# Approximate values from a learned model for real and hypothetical materials (not calculations)

ML-r²SCAN gives ordered Sr₀.₇₅Ca₀.₂₅Au (space group P4/mmm, no. 123) a R(633 nm) of 52.9 %.
ML-r²SCAN gives Fe₄GaGe (space group Pmc2₁, no. 26) a R(633 nm) of 57.5 %.
ML-r²SCAN gives Ti₂PdIn₆ (space group P-3m1, no. 164) a R(633 nm) of 54.2 %.
ML-r²SCAN predicts that Si₂Cu₂Au (space group P4/mbm, no. 127) has a R(633 nm) of 58.9 %.
ML-r²SCAN predicts that BaSrZn2Ga2AgPd (space group Cmcm) has a R(633 nm) of 60.7 %.
ML-r²SCAN gives Y₈Cd₂Se₆S₇ (space group P-3m1, no. 164) a R(633 nm) of 15.4 %.
ML-r²SCAN predicts that ZrAu₅Sn (space group P4/mmm, no. 123) has a R(633 nm) of 60.9 %.
ML-r²SCAN predicts that CuV₂C₂ (space group C2/c, no. 15) has a R(633 nm) of 51.4 %.
ML-r²SCAN gives Ca₅Zn₂Sn (space group I4/mcm, no. 140) a R(633 nm) of 59.2 %.
ML-r²SCAN gives La2AuZn3Ge4 (space group P-4m2) a R(633 nm) of 59.2 %.
ML-r²SCAN gives HfTi₂IrAu₂Al₃ (space group Amm2, no. 38) a R(633 nm) of 53.6 %.
ML-r²SCAN predicts that B4Mo6P (space group P4/mcc) has a R(633 nm) of 62.9 %.
ML-r²SCAN gives Zr2CoNiZn (space group Imm2) a R(633 nm) of 56.0 %.
ML-r²SCAN gives LaInIrGe₂ (space group C2/m, no. 12) a R(633 nm) of 52.5 %.
ML-r²SCAN predicts that Ti₅Pt₂As (space group I4/mcm, no. 140) has a R(633 nm) of 53.8 %.
ML-r²SCAN predicts that Y₂Mg₃Al₂ (space group Cmmm, no. 65) has a R(633 nm) of 65.8 %.
ML-r²SCAN gives Mg₂IrCu (space group P4mm, no. 99) a R(633 nm) of 62.7 %.
ML-r²SCAN predicts that Zr₁₂Nb₂Sn₂WAu₄ (space group P1, no. 1) has a R(633 nm) of 56.9 %.
ML-r²SCAN gives SrZr₄Os₅ (space group P4/mmm, no. 123) a R(633 nm) of 51.2 %.
ML-r²SCAN predicts that IrSi₄B₄ (space group P1, no. 1) has a R(633 nm) of 36.4 %.
ML-r²SCAN gives Ni₄Se (space group Fdd2, no. 43) a R(633 nm) of 59.3 %.
ML-r2SCAN+rVV10 gives Th₆PtC₄ (space group Cmcm, no. 63) a R(633 nm) of 48.6 %.
ML-r²SCAN gives SnCaS₂ (space group I4/mcm, no. 140) a R(633 nm) of 33.3 %.
ML-r²SCAN gives LaNiSn₅ (space group P4/mmm, no. 123) a R(633 nm) of 67.2 %.
ML-r²SCAN gives Mg₃Rh₄Y₄ (space group Immm, no. 71) a R(633 nm) of 57.1 %.
ML-r²SCAN gives HfTi3P4 (space group P3m1) a R(633 nm) of 50.7 %.
ML-r²SCAN gives Hf₂RuGa₃ (space group P6₃/mmc, no. 194) a R(633 nm) of 51.6 %.
ML-r²SCAN predicts that TiVSi₂ (space group Fm-3m, no. 225) has a R(633 nm) of 49.1 %.
ML-r²SCAN gives Ti₃Cu₂RhGe₃ (space group P-62m, no. 189) a R(633 nm) of 52.3 %.
ML-r²SCAN predicts that Zr₂RhIn (space group P2/m, no. 10) has a R(633 nm) of 54.3 %.
ML-r²SCAN gives MnAu₁₂Al₆ (space group R-3, no. 148) a R(633 nm) of 70.4 %.
ML-r²SCAN gives NiInS (space group P2₁3, no. 198) a R(633 nm) of 43.5 %.